Estimates for ideal, clean interfaces

ML-predicted r2SCAN+rVV10 gives Fm-3m YH2(111) on P63/mmc La(0001) a work of interfacial separation of 1.8 J m-2.

ML-predicted r2SCAN+rVV10 gives a tetragonal CuAl2(211)/cubic Yb(100) junction a work of interfacial separation of 2.2 J m-2.

ML-predicted r2SCAN+rVV10 gives a zinc-blende AlSb(111)B/rhombohedral Ca2AsI(0001) junction a work of interfacial separation of 0.2 J m-2.

ML-predicted r2SCAN+rVV10 gives a fcc Co(110)/cubic CoAl(100) junction a work of interfacial separation of 4.6 J m-2.

ML-predicted r2SCAN+rVV10 predicts that P63mc Ru7B3(10-10) on Cmcm CaTi2O4(001) has a work of interfacial separation of 2.7 J m-2.

ML-predicted r2SCAN+rVV10 gives a L10 NbIr(101)/cubic CdS(111)A junction (remark: this method failed a lab check: work of separation) a work of interfacial separation of 1.7 J m-2.

ML-predicted r2SCAN+rVV10 predicts that sinoite-type Si2N2O(110) covered by Ag(111) (remark: this method failed its lab check) has a work of separation (WoS) of 1.2 J m-2.

ML-predicted r2SCAN+rVV10 predicts that a cubic CeO2(111)/cubic GaN(110) junction has a work of interfacial separation of 1.4 J m-2.